Values estimated by a neural network (not simulated directly):

We ran ML-r2SCAN+U and HSE06 on La$_2$NiPbO$_6$ (space group P2$_1$/c) and found that its ε$_s$ is 21.1.